Machine-learning estimates, not calculations

ML-estimated r2SCAN+rVV10 gives P63/mmc Zr(0001) on R-3m RbSmO2(10-14) (remark: this method failed a lab check: work of separation) an ideal work of separation of 1.4 J m-2. ML-estimated r2SCAN+rVV10 gives TmTl(110) deposited on ThTe(110) an ideal work of separation of 1.9 J m-2. ML-estimated r2SCAN+rVV10 gives Ir₂Si(100) deposited on Rh(100) an ideal work of separation of 5 J m-2. ML-estimated r2SCAN+rVV10 gives Fm-3m LaSe(100) on I4/mmm Sr2TiO4(001) (remark: this method failed a lab check: work of separation) an ideal work of separation of 0.8 J m-2. ML-estimated r2SCAN+rVV10 predicts that HfW₂(111) deposited on FeBO₃(0001) (remark: this method failed a lab check: work of separation) has an ideal work of separation of 3 J m-2. ML-estimated r2SCAN+rVV10 gives Fddd TiGe2(111) on I-42d AgAlTe2(101) (remark: this method failed a lab check: work of separation) an ideal work of separation of 0.8 J m-2. ML-estimated r2SCAN+rVV10 gives Pd(110) deposited on CaBr₂(110) (remark: this method failed a lab check: work of separation) an ideal work of separation of 0.7 J m-2. ML-estimated r2SCAN+rVV10 predicts that CoSn(101̄0) deposited on Ag(111) has an ideal work of separation of 2.2 J m-2. ML-estimated r2SCAN+rVV10 gives Ag(111) deposited on YSe(100) an ideal work of separation of 1.2 J m-2. ML-estimated r2SCAN+rVV10 predicts that cubic TaN(100) deposited on Cr₃Si(110) has an ideal work of separation of 4.4 J m-2. ML-estimated r2SCAN+rVV10 gives MoP₂(111) deposited on Co₂AlSi₂(011̄1) an ideal work of separation of 2.6 J m-2. ML-estimated r2SCAN+rVV10 predicts that Ta(110) bonded to monoclinic tungsten trioxide-type WO₃(1̄01) (remark: this method failed a lab check: a work of adhesion's change between two substrates) has an ideal work of separation of 1.9 J m-2. ML-estimated r2SCAN+rVV10 predicts that TaMoN(001) deposited on Ti₅Te₄(110) has an ideal work of separation of 0.9 J m-2. ML-estimated r2SCAN+rVV10 predicts that Im-3m Mo(110) on C2/c Ta2O5(110) (remark: this method failed a lab check: work of separation) has an ideal work of separation of 1.7 J m-2. ML-estimated r2SCAN+rVV10 predicts that P-3m1 Ta2C(0001) on Fm-3m Ar(100) (remark: this method failed a lab check: work of separation) has an ideal work of separation of 0.2 J m-2. ML-estimated r2SCAN+rVV10 gives Cr(110) bonded to rutile-type OsO₂(101) (remark: this method has passed no lab check, and failed one on pairs that react) an ideal work of separation of 4.7 J m-2.